# Predictions of a model fitted to DFT

Formula  Space group  Case  Method  Remark  Result
PtTe$_{2}$/1L-BiOBr contact  -  -  ML-r²SCAN+rVV10 with HSE06 band edges  this method failed a lab check  Schottky barrier Φ$_{n}$ -0.3 eV
NaCuNi$_{2}$F$_{7}$  C2/c  (001) slab  ML-r²SCAN+U  -  surface formation energy 0.6 J m-2